These calculated values have been blurred a little, so none is exact

1. silicon, first-neighbour pair formed by B occupying one Si site and a single As atom replacing Si: approximate HSE06 energy lowering upon pairing, As_Si(+1) + B_Si(-1) → As_Si–B_Si(0) 0.2 eV
2. 4H-SiC, F_C substitutional defect immediately neighbouring the C monovacancy: approximate HSE06 energy released by the reaction F_C(+1) + v_C(-2) → F_C–v_C(-1) 2.67 eV
3. InGaZnO4 (P2/m), one O atom in an interstitial position adjacent to H at an interstitial site, an ordered alloy: approximate HSE06 defect-pair binding energy for H_i(+1) + O_i(+1) → H_i–O_i(+2) -0.16 eV
4. α-Al2O3, Zn on the Al sublattice next to N occupying one O site: approximate HSE06 energy released by the reaction N_O(+2) + Zn_Al(0) → N_O–Zn_Al(+2) 2.53 eV
5. cubic diamond (C), vacancy on the C sublattice and one Mg atom in place of a host C atom side by side: approximate HSE06 binding energy of the -2 complex 7.48 eV
6. bixbyite Y2O3, Hf substituting for Y beside F on the O site: approximate HSE06 binding energy at E_F = the conduction band's bottom 0.1 eV
7. wurtzite GaN, O_N substitution beside a Ge_Ga substitution: approximate HSE06 association energy for Ge_Ga(+1) + O_N(+1) → Ge_Ga–O_N(+2) -1.03 eV
8. zinc-blende SiGe, F atom at an interstitial site beside a B_Si substitution, an ordered alloy: approximate HSE06 (remark: B_Si–F_i can rearrange into a lower defect; B_Si(-1) can rearrange into a lower defect; F_i can rearrange into a lower defect) equilibrium binding energy at the conduction band's bottom -0.29 eV
9. bixbyite In2O3, Ti_In-Zn_In complex: approximate HSE06 charge-conserving binding energy for Ti_In(+1) + Zn_In(0) → Ti_In–Zn_In(+1) 0.33 eV
10. ZrSiO4 (I41/amd), single Al atom replacing Si and La occupying one Zr site on neighbouring sites: approximate HSE06 binding energy of the -2 complex -0.46 eV
11. monoclinic HfO2, C atom occupying an O site next to a vacant O site: approximate HSE06 binding energy with pair and constituents neutral 3.74 eV
12. β-Ga2O3, complex of a lithium atom occupying a gallium site and a Sn_Ga substitution: approximate HSE06 binding energy (positive if they attract) (Li_Ga(+1) + Sn_Ga(+1) → Li_Ga–Sn_Ga(+2)) 0.35 eV
13. 2H-WS2 (P63/mmc), vacancy on the S sublattice next to N at a site normally held by S: approximate HSE06 (remark: N_S–v_S(-2) has its parts in two layers) Fermi-level-dependent binding energy at the conduction band's bottom -0.19 eV
14. wurtzite ZnO, nearest-neighbour pair of the Cu_Zn substitutional defect and Cl substituting for O: approximate HSE06 binding energy (attraction positive) for Cl_O(+1) + Cu_Zn(0) → Cl_O–Cu_Zn(+1) 0.35 eV
15. alpha-quartz SiO2 (P3221), nearest-neighbour pair of one S atom in place of a host O atom and Hf occupying one Si site: approximate HSE06 association energy for Hf_Si(0) + S_O(+1) → Hf_Si–S_O(+1) 0.86 eV
16. hafnon, HfSiO4, P_Si-Ti_Hf complex: approximate HSE06 association energy for P_Si(+1) + Ti_Hf(-1) → P_Si–Ti_Hf(0) 0.65 eV